Crystal; Space group; System; Theory; Remark; Result
strontium bismuth bromide Sr2BiBr; R-3m; -; ML-r²SCAN; -; electronic band gap at the r2SCAN level without SOC 1.1 eV
a-Ga0.47B0.31Al0.22O1.5; -; -; ML-r2SCAN+rVV10; a learned potential made the glass; avg. CN of cations 4.1
Ge1 Pd5 Si1; P4/mmm; -; ML-r²SCAN; -; L* value 83
R-3m PtCoO2(01-12) on P2/c YTaO4(11-1); -; -; ML-r2SCAN+rVV10 with HSE06 band edges; this method failed a lab check; Schottky barrier to the valence band 3.3 eV
yttrium carbide Y3C4; P4/mnc; -; ML-r²SCAN; -; elastic tensor component C66 71 GPa
Mg9Be7SbTe7Se8; P-1; -; ML-r2SCAN+rVV10; -; Poisson's coefficient ν 0.30
B1 Ca3 Si1; Pm-3m; -; ML-r²SCAN; -; elastic modulus (E) 82 GPa
Al3 Cu6 Ge1 Mo6; P-3; -; ML-r²SCAN; -; mass density 8.4 g/cm³
Ga10Ru8PtRh intermetallic; P-6m2; -; ML-r²SCAN; -; elastic tensor component C13 146 GPa
Y3IrPtIn3 intermetallic; P-6; -; ML-r²SCAN; -; E_coh (SOC) 4.7 eV per atom
Al1 Cu1 Li2 Se5 Zn2; I-42m; 300 K; ML-r2SCAN+rVV10; -; percent of heat-carrying phonon scattering due to four-phonon processes 17
ScGa3Os2Ru2 intermetallic; Pmmm; -; ML-r²SCAN; -; negative of the ratio of the real to the imaginary part of the permittivity at 633 nm 0.0
Nb3 Pt4 Si1; I4/mmm; -; ML-r²SCAN; -; wavelength at the reflectance minimum 497 nm
AgSn7Ga4 intermetallic; P-3m1; -; ML-r²SCAN; -; σ_abs/V for a small spherical nanoparticle in water at λ = 700–1350 nm 1.8 μm²/μm³
As3 Co1 Te3 Y5; Pmmm; -; ML-r2SCAN+rVV10; -; Fermi-level spin polarization magnitude 0 %
O12 S1 U2 W1; P1; -; ML-r²SCAN; -; electronic part of the polarisability (αel) 27 Å³ per formula unit